Output of a DFT surrogate for known or invented materials (not first-principles results):

crystal & space group & functional & remark & result \\
\hline
P-3m1 Ni2In3(01-11) on C2/c CaAl4O7(11-1) & - & ML-r2SCAN+rVV10 with HSE06 band edges & this method failed a lab check & electron barrier 2.4 eV \\
orthorhombic Zn₁₀Ag₂Y & Fmmm & ML-r²SCAN & - & bulk modulus 96 GPa \\